Machine-learning estimates, not calculations

Pnna BiTaO4(010) on Pna21 CdP2(100) by ML-estimated r2SCAN+rVV10 => work of separation (WoS) 0.8 J/m2
MgPd(110)/BeTe(110) interface by ML-estimated r2SCAN+rVV10 (remark: this method failed a lab check: work of separation) => work of separation (WoS) 1.1 J/m2
PdAs₂(100)/Pt₂Si(112) interface by ML-estimated r2SCAN+rVV10 => work of separation (WoS) 1.9 J/m2
CoAl(100)/ThRh₃(110) interface by ML-estimated r2SCAN+rVV10 => work of separation (WoS) 5.2 J/m2
F-43m BeTe(110) on P-43m Cu3TaSe4(110) by ML-estimated r2SCAN+rVV10 => work of separation (WoS) 0.6 J/m2
Cs₂TeBr₆(111)/Sb₂Te₃(0001) interface by ML-estimated r2SCAN+rVV10 => work of separation (WoS) 0.2 J/m2
HfPdSn(100)/KCl(100) interface by ML-estimated r2SCAN+rVV10 => work of separation (WoS) 0.7 J/m2
V(110)/Nb₂C(011̄1) (anti-CdI2 type) by ML-estimated r2SCAN+rVV10 (remark: this method has passed no lab check, and failed one on pairs that react) => interfacial cleavage energy 4.7 J/m2
LaRh₂(100)/NbGa₃(001) interface by ML-estimated r2SCAN+rVV10 => work of separation (WoS) 3.5 J/m2
PrN(100)/TiO₂(112) [I4₁/amd] interface by ML-estimated r2SCAN+rVV10 => work of separation (WoS) 1.3 J/m2
CoGe₂(111)/ThCu₂P₂(101̄1) interface by ML-estimated r2SCAN+rVV10 (remark: this method failed a lab check: work of separation) => work of separation (WoS) 1.4 J/m2
In(101)/ReO₃(110) (rhenium trioxide type) by ML-estimated r2SCAN+rVV10 (remark: this method has passed no lab check, and failed one on pairs that react) => interfacial cleavage energy 0.8 J/m2
Mo₅Ge₃(110)/Ni(111) interface by ML-estimated r2SCAN+rVV10 => work of separation (WoS) 3.9 J/m2
cubic La(100)/YPt₂(100) interface by ML-estimated r2SCAN+rVV10 => work of separation (WoS) 3 J/m2
Y₂C(0001)/Cu₃Au(111) interface by ML-estimated r2SCAN+rVV10 => work of separation (WoS) 3 J/m2
CuAu₃(100)/CoSi₂(110) interface by ML-estimated r2SCAN+rVV10 => work of separation (WoS) 3 J/m2